All values below are estimates from a machine-learned model of what the named method would give, not calculations or measurements. Some random noise has been added.

Turning to the Cu(111)/YTaO4(010) (M′-fergusonite structure) stack with 1.3e15 atoms/cm² of S between the layers (remark: not checked against measurements), the ML-predicted r2SCAN relaxed separation work amounts to about 0.0 J/m2.
The ML-predicted r2SCAN+rVV10 functional places the relaxed separation work (lower of the values for leaving the impurity on the film or on the substrate) for an interface holding 10.1 atoms of C per square nanometre between Mg(0001) and LaB6(111) (calcium hexaboride structure) (remark: this method has passed no lab check, and failed one on pairs that react) at 1.54 J/m2.
The predicted separation energy per unit area (after relaxation, impurity kept on the side that minimizes the energy) for the Sn(100)/tungsten carbide-type TaN(10-10) stack with C at a coverage of 1.25 ML between the layers (remark: this method has passed no lab check, and failed one on pairs that react), using ML-predicted r2SCAN+rVV10, is 0.69 J/m².
As for In(101) deposited over 2.6 atoms/nm² of B on polar orthorhombic hafnia-type HfO2(100) (remark: not checked against measurements), the work of separation with ML-predicted r2SCAN comes out at 0.4 J/m².
For Ag(001) bonded to Ta2B(101) (CuAl2 structure) with 0.88 ML of N in between (remark: not checked against measurements), the relaxed separation energy per unit area expected from ML-predicted r2SCAN is about 0.9 J/m².
Based on ML-predicted r2SCAN, the work of adhesion (energy per area to part the interface into relaxed surfaces, leaving the impurity where the energy is lower) for TiAl(101) on Ti-ended Mn5Si3-type Ti5Si3(0001) with 7.3e14 atoms/cm² of S between them (remark: not checked against measurements) is estimated at 1.36 J/m2.
We report the ML-predicted r2SCAN relaxed work of adhesion for a layer of Au(001) on a substrate of rhombohedral trifluoride-type AlF3(01-12) with 12.5 S atoms per square nanometre sandwiched between them (remark: not checked against measurements) as 0.09 J/m².
The interfacial work of separation obtained with ML-predicted r2SCAN+rVV10 for the Au(111)/monoclinic tungsten trioxide-type WO3(001) boundary decorated with a sheet density of 9.2e14 H atoms per cm² (remark: this method failed a lab check: a work of adhesion's change between two substrates) is 0.6 J/m².
Q: What is the ML-predicted r2SCAN relaxed work of separation for the Rh(111)/orthorhombic perovskite-type SrHfO3(001) junction incorporating 11.7 atoms/nm² of S (remark: not checked against measurements)? A: about 0.07 J/m².
This section concerns the Pd(001)/rutile-type RuO2(101) interface with a sheet density of 7.5e14 C atoms per cm² (remark: this method has passed no lab check, and failed one on pairs that react), whose relaxed film-substrate work of separation in ML-predicted r2SCAN+rVV10 is about 1.7 J/m2.
The entry for the interface between Li(110) and AlN(11-20) (wurtzite structure) containing 5.6 atoms of F per square nanometre (remark: not checked against measurements) records the ML-predicted r2SCAN relaxed work of separation (impurity left on the energetically preferred surface) as about 1.7 J/m2.
Applied to the La(001)/La2O3(0001) (A-type sesquioxide structure) boundary decorated with C at a dose of 3.7e14 cm^-2 (remark: this method failed a lab check: a work of adhesion's change between two substrates), ML-predicted r2SCAN+rVV10 gives the relaxed separation work (lower of the values for leaving the impurity on the film or on the substrate) as 1.2 J/m².
We consider Sr(111) deposited over S at a coverage of 1.71 ML on N-ended ε-Fe2N-type Ta2N(-12-11) (remark: this method has passed no lab check, and failed one on pairs that react), for which the ML-predicted r2SCAN+rVV10 relaxed interfacial work of separation is 1.3 J/m².
Estimated interfacial work of separation for the Cu(111)/ZnTiO3(0001) (ilmenite structure) stack with 4.5e14 F atoms per square centimetre between the layers (remark: this method failed a lab check: a work of adhesion's change between two substrates) (ML-predicted r2SCAN+rVV10): about 0.5 J/m2.
